Values estimated by a neural network for possibly hypothetical materials (not calculations):

P2TeS6 (R3), Cl on S's site
functional: ML-r²SCAN+rVV10 with HSE06 band edges
remark: further charges may be stable
transition level below conduction band (+1/0): 0.85 eV

Li2CdO2 (P-4m2)
functional: ML-r2SCAN meta-GGA
predicted band gap with spin-orbit coupling: 1.77 eV

Cu2AuSbSe4 (I-42m)
functional: ML-r²SCAN+rVV10
formation energy with spin-orbit coupling: -0.10 eV/atom

SrBi2Sb (P4/mmm)
functional: ML-r²SCAN+rVV10
states at Fermi level with spin-orbit coupling: 0.497 per eV per atom